Estimates for ideal, clean interfaces

With ML-predicted r2SCAN+rVV10, we obtain for Ni3S2 (10-11)/PbTe (100) (remark: this method failed a lab check: work of separation) a work of separation per unit area of 0.65 J m-2.
With ML-predicted r2SCAN+rVV10, we obtain for HfRu (111)/Mg2Ge (111) (remark: this method failed a lab check: work of separation) a work of separation per unit area of 3.57 J m-2.
Calculations on NbGa3 (001)/Ba2ZnN2 (001) with ML-predicted r2SCAN+rVV10 (remark: this method failed a lab check: work of separation) yield a work of separation per unit area of 1.01 J m-2.
With ML-predicted r2SCAN+rVV10, we obtain for ZnCN2 (110)/KAuO2 (011) a work of separation per unit area of 0.52 J m-2.
Calculations on ZrGe2 (010)/BaB2Se6 (001) with ML-predicted r2SCAN+rVV10 (remark: this method failed a lab check: work of separation) yield a work of separation per unit area of 1.47 J m-2.
Calculations on MoB (001)/HfN (100) with ML-predicted r2SCAN+rVV10 yield a work of separation per unit area of 3.95 J m-2.
Calculations on Ag2F (10-10)/Rb2S3 (110) with ML-predicted r2SCAN+rVV10 (remark: this method failed a lab check: work of separation) yield a work of separation per unit area of 0.73 J m-2.
With ML-predicted r2SCAN+rVV10, we obtain for PdP2O6 (010)/SrCl2 (110) a work of separation per unit area of 0.26 J m-2.
With ML-predicted r2SCAN+rVV10, we obtain for PdCu3 (100)/Nb3Ge (100) a work of separation per unit area of 3.91 J m-2.
With ML-predicted r2SCAN+rVV10, we obtain for Rb2O (111)/Cs2Se3 (110) a work of separation per unit area of 0.28 J m-2.
With ML-predicted r2SCAN+rVV10, we obtain for Ag (111)/LaPb3 (100) a work of separation per unit area of 1.58 J m-2.
Calculations on Rh (001)/Zr-terminated Zr2SnC (0001) with ML-predicted r2SCAN+rVV10 (remark: this method has passed no lab check, and failed one on pairs that react) yield an interface separation energy of 5.55 J m-2.
With ML-predicted r2SCAN+rVV10, we obtain for Na2Te (111)/Ba2TiSi2O8 (100) a work of separation per unit area of 0.56 J m-2.
With ML-predicted r2SCAN+rVV10, we obtain for V3B4 (001)/WP2 (111) a work of separation per unit area of 4.31 J m-2.
With ML-predicted r2SCAN+rVV10, we obtain for Fd-3m HfMo2(100) on Pm-3m YPt3(100) a work of separation per unit area of 5.69 J m-2.
Calculations on Pd2Ge (10-10)/Pd2Si (10-10) with ML-predicted r2SCAN+rVV10 yield a work of separation per unit area of 4.05 J m-2.
With ML-predicted r2SCAN+rVV10, we obtain for Cmcm HfSi2(021) on P-3m1 PdTe2(0001) a work of separation per unit area of 1.06 J m-2.
With ML-predicted r2SCAN+rVV10, we obtain for ZrTe3 (001)/Pd (111) a work of separation per unit area of 1.8 J m-2.
Calculations on Nb4AlC3 (0001)/Pb (100) with ML-predicted r2SCAN+rVV10 yield a work of separation per unit area of 2.34 J m-2.
With ML-predicted r2SCAN+rVV10, we obtain for Sc (0001)/LiGaO2 (100) (remark: this method failed a lab check: a work of adhesion's change between two substrates) an interface separation energy of 2.96 J m-2.
With ML-predicted r2SCAN+rVV10, we obtain for Pm-3m PrCd(111) on Pbcn FeAl3Si2(110) a work of separation per unit area of 2.41 J m-2.
Calculations on TbAs (100)/YCu5 (10-10) with ML-predicted r2SCAN+rVV10 yield a work of separation per unit area of 2.01 J m-2.
Calculations on P4/mmm Ba2Nb5O9(001) on Fm-3m LaP(100) with ML-predicted r2SCAN+rVV10 (remark: this method failed a lab check: work of separation) yield a work of separation per unit area of 2.08 J m-2.
Calculations on Pm-3m PrMg(100) on Fm-3m ThSe(100) with ML-predicted r2SCAN+rVV10 yield a work of separation per unit area of 1.17 J m-2.
With ML-predicted r2SCAN+rVV10, we obtain for P4/mbm YB4(110) on Pmn21 Cu2ZnSiS4(110) (remark: this method failed a lab check: work of separation) a work of separation per unit area of 1.66 J m-2.
With ML-predicted r2SCAN+rVV10, we obtain for Pd7Se2 (001)/BaNbO3 (100) a work of separation per unit area of 1.68 J m-2.
With ML-predicted r2SCAN+rVV10, we obtain for LaMg (100)/perovskite CaSnO3 (001) (remark: this method failed a lab check: work of separation) a work of separation per unit area of 3.58 J m-2.
Calculations on P63/mmc CuAlO2(10-10) on I-42d CdSnP2(110) with ML-predicted r2SCAN+rVV10 yield a work of separation per unit area of 0.69 J m-2.
With ML-predicted r2SCAN+rVV10, we obtain for NbB2 (10-11)/cubic HfO2 (110) (remark: this method failed a lab check: work of separation) a work of separation per unit area of 1.55 J m-2.
With ML-predicted r2SCAN+rVV10, we obtain for Fddd RuAl2(101) on Pnma PbBr2(001) a work of separation per unit area of 0.74 J m-2.
With ML-predicted r2SCAN+rVV10, we obtain for Pm-3m CuAu3(111) on P2/c MgWO4(110) (remark: this method failed a lab check: work of separation) a work of separation per unit area of 0.61 J m-2.
Calculations on Pb (111)/RuB2 (210) with ML-predicted r2SCAN+rVV10 (remark: this method has passed no lab check, and failed one on pairs that react) yield an interface separation energy of 1.59 J m-2.